Surrogate-model predictions for real and hypothetical materials (not calculations)

| crystal | space group | method | result |
|---|---|---|---|
| WAl2MnO8 | Cmmm | ML-r2SCAN+U | effective mass of electrons 1.1 m_e |
| SnGeS2(110) slab | Pmc2_1 | ML-r²SCAN | surface energy γ 0.3 J/m2 |